## Cs$_2$PtH$_6$ (210) surface in Fm$\bar{3}$m, #225
ML-r²SCAN results
mean tensile surface stress (τ$_{11}$ + τ$_{22}$)/2: 0.2 N/m

## Zr2Ni2Nd in P4/mbm
ML-r²SCAN results
remark: 4f moments left out
magnetization M: 0.00 μ_B/atom

## HfZrSiP in P6$_3$mc, #186
ML-r²SCAN results
elastic stiffness C13: 102 GPa

## MgP$_2$ in P4$_3$2$_1$2, #96
ML-r²SCAN results
density-of-states mass of conduction electrons: 1.7 m0

## Cs$_4$EuI$_6$ in R$\bar{3}$c, #167
ML-r²SCAN+rVV10 results
hole DOS mass m$_{dh}$: 28 m0

## CaLaZnGe in F$\bar{4}$3m, #216
ML-r²SCAN results
Young's modulus E: 75 GPa

## NbV$_5$Fe$_2$ in P$\bar{4}$m2, #115
ML-r²SCAN results
cohesive energy of the solid: 4.9 eV/atom

## Cs$_5$RhBi$_2$ in R$\bar{3}$m, #166
ML-r²SCAN+rVV10 results
energy separation between the two highest valence bands: 0.05 eV

## Sr$_5$Te$_3$PbS$_3$ in C2/m, #12
ML-HSE06 results
predicted lowest direct energy gap with spin–orbit effects: 2.6 eV

## Y$_2$PdO$_4$ in P4/ncc, #130
ML-HSE06 results
magnetization M: 0.00 μ_B/atom

## SrCaCrFeSb$_4$ in P$\bar{1}$, #2
ML-r²SCAN results
largest sphere-integrated spin magnetic moment: 3.2 μ_B

## Cs$_9$Nb$_8$AtS$_7$Br$_5$Cl$_{28}$ in C2, #5
ML-HSE06+D3 results
density ρ: 3.6 g/cm³